film of Pbca ZnSb(100) on Pm-3m CsCl(110), coincidence cell 3 / ML-r²SCAN+rVV10 (remark: this method failed a lab check) / work of separation: 0.2 J/m²
P42/mnm SnO2(100) on P43212 ZnP2(001) / ML-r²SCAN+rVV10 (remark: this method failed a lab check) / work of separation: 0.9 J/m²
film of Fm-3m Au(100) on Pm-3m VTc(100) / ML-r²SCAN+rVV10 (remark: this method failed a lab check) / work of separation: 3.8 J/m²
film of Pmmn Cu3Ge(001) on P4/mmm MnPt(001) / ML-r²SCAN+rVV10 (remark: this method failed a lab check) / work of separation: 3.3 J/m²
film of R-3m SrCN2(11-20) on P63mc ZnO(10-10) / ML-r²SCAN+rVV10 (remark: this method failed a lab check) / work of separation: 1.1 J/m²
film of P-31c Ti6O(0001) on P63/mmc Ti3AlC2(0001) / ML-r²SCAN+rVV10 (remark: this method failed a lab check) / work of separation: 4.5 J/m²
P63/mmc Ti(10-10) on Cmce P(010) / ML-r²SCAN+rVV10 (remark: this method failed a lab check) / work of separation: 3.4 J/m²
film of Fm-3m RbH(100) on P-31m CaSb2O6(10-11) / ML-r²SCAN+rVV10 (remark: this method failed a lab check) / work of separation: 0.8 J/m²
film of P6/mmm VB2(10-11) on Fm-3m BaO(100) / ML-r²SCAN+rVV10 (remark: this method failed a lab check) / work of separation: 0.8 J/m²
P-4m2 InGaAs2(100) [zincblende (110)] on P63/mmc K3As(10-10) / ML-r²SCAN+rVV10 (remark: this method failed a lab check) / work of separation: 0.6 J/m²
film of R-3m Tl2O(0001) on Fm-3m NaBr(100) / ML-r²SCAN+rVV10 (remark: this method failed a lab check) / work of separation: 0.2 J/m²
film of Fm-3m CoSi2(110) on Fm-3m TmN(100) / ML-r²SCAN+rVV10 (remark: this method failed a lab check) / work of separation: 1.6 J/m²